Machine-learning estimates, not calculations

[estimated r²SCAN] 3C-SiC (No. 216), silicon-vacancy-assisted migration of silicon-site indium, charge state +1: migration barrier = 6.16 eV
[estimated r²SCAN] TaC (Fm-3m), In migration by the vacancy mechanism, rock-salt, on C's site, paired with a vacancy of C: migration barrier = 5.05 eV
[ML-r²SCAN] polar orthorhombic HfO2 (No. 29), oxygen-vacancy-assisted migration of oxygen-site nitrogen, charge state -1: migration barrier = 2.73 eV
[ML-r²SCAN] zinc-blende CdTe (No. 216), diffusion of interstitial ruthenium, charge state 0: migration barrier = 0.75 eV